{"compound": "Pb2BaSe2S", "space_group": "P2_1/m, monoclinic", "method": "ML-r2SCAN+rVV10", "conduction-band effective mass [m0]": 0.37}
{"compound": "P-31m Li2ZrF6(10-11) on P63mc ZnO(0001)B, fit 2", "method": "ML-r2SCAN+rVV10 with HSE06 band edges", "valence band step from ZnO to Li2ZrF6 [eV]": -3.90}
{"compound": "crystalline PtAlN2/a-Al2O3 interface, with 7 O/nm² at the interface", "method": "ML-r²SCAN", "remark": "a learned potential made the glass; this method failed a lab check", "gate electrode EWF [eV]": 5.60}
{"compound": "amorphous Sr0.68Si0.26Y0.06O1.29", "method": "an ML model of a learned potential", "dens. [g/cm3]": 4.09}